* P4bm Ba2TiSi2O8(100) on R3m MoS2(0001): ML-r2SCAN+rVV10 (remark: this method failed a lab check) work of separation 0.28 J/m²